Output of a DFT surrogate for materials that may not exist (not simulated directly)

Formula; Theory; Remark; Hole barrier from the first layer into the second [eV]
β-(Al0.625Ga0.375)2O3/β-(Al0.75Ga0.25)2O3 heterojunction on β-Al0.5Ga1.5O3(010); an ML model of a dielectric-dependent hybrid + SOC; this method failed a lab check; 0.07
BaTiO3/Y0.5Bi0.5ScO3 on SrTiO3(001); an ML model of a dielectric-dependent hybrid + SOC; this method failed a lab check; -0.83
β-Ga2O3/β-Al1.5Ga0.5O3 on β-Ga2O3(001); an ML model of a dielectric-dependent hybrid + SOC; this method failed a lab check; 0.28
Ca0.5Pb0.5Zr0.5Ge0.5O3/LaAl0.5Sc0.5O3 heterojunction on SrTiO3(001); an ML model of a dielectric-dependent hybrid + SOC; this method failed a lab check; 1.16
β-AlGaO3/β-Al0.25In0.25Ga1.5O3 on β-Al1.5In0.5O3(−201); an ML model of a dielectric-dependent hybrid + SOC; this method failed a lab check; -0.30
KNbO3/LaGa0.25Sc0.75O3 heterojunction on KTaO3(001); an ML model of a dielectric-dependent hybrid + SOC; this method failed a lab check; 0.07
PbZrO3/Ba0.5Pb0.5Hf0.25Ge0.75O3 heterojunction on Ba0.5Pb0.5Hf0.25Sn0.75O3(001); an ML model of a dielectric-dependent hybrid + SOC; this method failed a lab check; 0.46
β-(In0.25Ga0.75)2O3/β-(Al0.625Ga0.375)2O3 heterojunction on β-Al0.5In0.5GaO3(010); an ML model of a dielectric-dependent hybrid + SOC; this method failed a lab check; 0.07
NaTaO3/KNb0.5Sb0.5O3 heterojunction on BaSn0.25Ti0.75O3(001); an ML model of a dielectric-dependent hybrid + SOC; this method failed a lab check; 0.20
LaAlO3/K0.5Ag0.5TaO3 heterojunction on SrZr0.25Ti0.75O3(001); an ML model of a dielectric-dependent hybrid + SOC; this method failed a lab check; -0.19
PbGeO3/PbTiO3 on LSAT(001); an ML model of a dielectric-dependent hybrid + SOC; this method failed a lab check; -0.41
La0.5Y0.5Al0.5Ga0.5O3/Y0.5Bi0.5Al0.25Sc0.75O3 on BaTiO3(001); an ML model of a dielectric-dependent hybrid + SOC; this method failed a lab check; -1.04
β-Al1.25In0.25Ga0.5O3/β-Al0.75In0.25GaO3 on β-Ga2O3(−201); an ML model of a dielectric-dependent hybrid + SOC; this method failed a lab check; -0.18
SrHf0.75Ti0.25O3/Ba0.5Sr0.5ZrO3 heterojunction on PbZrO3(001); an ML model of a dielectric-dependent hybrid + SOC; this method failed a lab check; 0.22
PbHf0.75Ti0.25O3/K0.5Na0.5NbO3 heterojunction on Sr0.5Pb0.5Hf0.5Sn0.5O3(001); an ML model of a dielectric-dependent hybrid + SOC; this method failed a lab check; 0.55
SrSnO3/SrZr0.25Sn0.75O3 heterojunction on KTaO3(001); an ML model of a dielectric-dependent hybrid + SOC; this method failed a lab check; -0.04
BaSn0.25Ti0.75O3/LaInO3 heterojunction on SrTiO3(001); an ML model of a dielectric-dependent hybrid + SOC; this method failed a lab check; -0.21
β-(Al0.125Ga0.875)2O3/β-Al0.75In0.5Ga0.75O3 heterojunction on β-Al0.5Ga1.5O3(010); an ML model of a dielectric-dependent hybrid + SOC; this method failed a lab check; -0.06
YScO3/LaAlO3 on LaAl0.5Ga0.5O3(001); an ML model of a dielectric-dependent hybrid + SOC; this method failed a lab check; 0.03
PbZr0.75Ti0.25O3/SrZrO3 heterojunction on PbZr0.75Ti0.25O3(001); an ML model of a dielectric-dependent hybrid + SOC; this method failed a lab check; 1.27
Sr0.5Pb0.5Sn0.75Ti0.25O3/PbSnO3 heterojunction on BiScO3(001); an ML model of a dielectric-dependent hybrid + SOC; this method failed a lab check; 0.05
LaGa0.25Sc0.75O3/K0.5Na0.5NbO3 heterojunction on Ba0.5Sr0.5TiO3(001); an ML model of a dielectric-dependent hybrid + SOC; this method failed a lab check; -0.06
NaTa0.25Sb0.75O3/KNbO3 heterojunction on NdGaO3(001); an ML model of a dielectric-dependent hybrid + SOC; this method failed a lab check; -0.73
Ba0.5Sr0.5Hf0.5Ti0.5O3/SrSnO3 heterojunction on NaTaO3(001); an ML model of a dielectric-dependent hybrid + SOC; this method failed a lab check; 0.62